Estimates, from a fitted model

For each compound: ML-estimated volume per atom [Å³]; ML-estimated rigidity modulus [GPa]
Sr3Ge4Bi2O14, 14.87 35.8
Ce4PdGa12, 20.1 47.5
Li2MoO3, 8.81 82
RbFeHSO5 (P21/c, no. 14), 13.06 21.7
CaSrMgSeO6, 12.00 73
CsPrCdS3 (Cmcm, no. 63), 29.4 16.0
Ca2CoAuO5, 12.53 49.0
ZnGe3Ag4, 17.90 26.0
C2/c H10C2BrN2Cl3, 12.25 6.1
Ba0.97B0.03SiF6, 13.09 26.6
Ba4AgClO4, 22.7 23.4
Ca2ClCr5H2O10, 11.06 58
K2NiMo3O12F3 (P-1, no. 2), 15.43 18.0
KBe2CaAu2O6F, 13.49 33.9
Fe2O2S, 12.97 39.6
Bi3TlGeS7, 24.8 18.2